Within ML-r²SCAN+rVV10, cubic BaY2S4 (P-43m, #215) is found to have an electron effective mass m* of 0.56 mₑ.
C14H22Sr2N6O12 (P-1) was studied in ML-r²SCAN+rVV10, where its electron effective mass m* equals 8.6 mₑ.
Within ML-r²SCAN+rVV10, triclinic K6AlAg3Sb3P (P1, #1) is found to have an electron effective mass m* of 0.48 mₑ.
Within ML-r²SCAN+rVV10, monoclinic Bi2O2(TeO3) (Cc, #9) is found to have an electron effective mass m* of 0.79 mₑ.
Within ML-r²SCAN+rVV10, rhombohedral ZrH12C12N2O3 (R3m, #160) is found to have an electron effective mass m* of 5.0 mₑ.
Within ML-r²SCAN+rVV10, rhombohedral TbAgS2 (R-3m, #166) is found to have an electron effective mass m* of 0.69 mₑ.
Within ML-r²SCAN+rVV10, monoclinic KNaZrSe3 (P2, #3) is found to have an electron effective mass m* of 1.07 mₑ.
Within ML-HSE06 with spin-orbit coupling where it matters, over all directions, monoclinic Zr2OS3 (P21/m, #11) (carriers: electrons) is found to have an electron effective mass m* of 0.97 mₑ.
Within ML-r²SCAN+rVV10, SrMgTi2Bi4O12 (Pc) is found to have an electron effective mass m* of 0.76 mₑ.
Within ML-DFT (r2SCAN), rhombohedral ScZrCoNiAs2 (R3m, #160) is found to have an electron effective mass m* of 2.05 mₑ.
Within ML-DFT (r2SCAN), monoclinic CsAu(NpO3)4 (C2, #5) is found to have an electron effective mass m* of 5.2 mₑ.
Within ML-r²SCAN+rVV10, PHF4 (P21/c) is found to have an electron effective mass m* of 1.66 mₑ.
LiBSe2O8 (C2/c) was studied in ML-DFT (r2SCAN), where its electron effective mass m* equals 0.83 mₑ.
trigonal AgSi(ScO3)2 (P321, #150) was studied in ML-DFT (r2SCAN), where its electron effective mass m* equals 6.7 mₑ.
Within ML-DFT (r2SCAN), rhombohedral GdBiO3 (R-3, #148) is found to have an electron effective mass m* of 0.85 mₑ.
Within ML-DFT (r2SCAN), Ag3SiP7 (P21/m) is found to have an electron effective mass m* of 0.42 mₑ.
Within ML-DFT (r2SCAN), tetragonal MgLiAs (P4/nmm, #129) is found to have an electron effective mass m* of 0.34 mₑ.
Within ML-r²SCAN+rVV10, monoclinic CsCdAsS3 (P21/c, #14) is found to have an electron effective mass m* of 1.71 mₑ.
monoclinic C4H3AgN2O (P21/c, #14) was studied in ML-DFT (r2SCAN), where its electron effective mass m* equals 3.1 mₑ.
SrCaVF6 (P-31c) was studied in ML-r²SCAN+U, where its electron effective mass m* equals 0.57 mₑ.
Within ML-r²SCAN, without spin-orbit coupling, over all directions, rhombohedral ordered Na1.5Li0.5CO3 (R3m, #160) is found to have an electron effective mass m* of 0.67 mₑ.
RbLiZrSe3 (P21/m) was studied in ML-DFT (r2SCAN), where its electron effective mass m* equals 0.95 mₑ.
Within ML-DFT (r2SCAN), monoclinic Ce2BiH3 (C2/m, #12) is found to have an electron effective mass m* of 1.07 mₑ.
monoclinic ZnMo2O7 (P21/c, #14) was studied in ML-DFT (r2SCAN), where its electron effective mass m* equals 6.3 mₑ.